Estimates for ideal, clean interfaces

Within ML-r²SCAN+rVV10, Pnma Co2Si(001) on C2/m BaBiO3(111) (remark: this method failed a lab check: work of separation) is found to have a work of separation of 2.99 J/m^2. P42/mnm IrO2(101) on Pm-3m SrMnO3(111) was studied in ML-r²SCAN+rVV10 (remark: this method failed a lab check: work of separation), where its work of separation equals 2.3 J/m^2.